Machine-learning estimates, not calculations

Within ML-estimated HSE06 hybrid DFT, the V_In–O_i center in bixbyite In2O3 (remark: shallow levels aren't counted) is found to have a transition level above valence band (0/-1) of 2.04 eV.
The C_O–Ga_Cu center in cuprite Cu2O was studied in ML-predicted HSE06 hybrid DFT (remark: shallow levels aren't counted), where its transition level above valence band (+1/0) equals 0.46 eV.
Within estimated HSE06 hybrid DFT, the In_Hf–La_Hf center in monoclinic HfZrO4 in Pc, #7 (an ordered alloy) (remark: shallow levels aren't counted) is found to have a transition level above valence band (+2/+1) of 0.4 eV.
C on Si's site next to P on O's site in alpha-quartz SiO2 in P3221 was studied in surrogate HSE06 hybrid DFT (remark: shallow levels aren't counted), where its transition level above valence band (+3/+2) equals 0.74 eV.
Within ML-HSE06 hybrid DFT, the Be_Zn–V_In center in monoclinic InGaZnO4 in P2/m, #10 (an ordered alloy) (remark: shallow levels aren't counted) is found to have a transition level above valence band (-2/-3) of 1.6 eV.
The Mg_Al–Nb_Al center in 2H-AlN was studied in estimated HSE06 hybrid DFT (remark: shallow levels aren't counted), where its transition level above valence band (0/-1) equals 4.41 eV.
Within estimated HSE06 hybrid DFT, Na on Zr's site next to Ta on Zr's site in monoclinic ZrO2 in P21/c (remark: shallow levels aren't counted) is found to have a transition level above valence band (-2/-3) of 5.17 eV.
Se on O's site next to Sn on Zn's site in wurtzite ZnO in P63mc was studied in estimated HSE06 hybrid DFT (remark: shallow levels aren't counted), where its transition level above valence band (+1/0) equals 2.51 eV.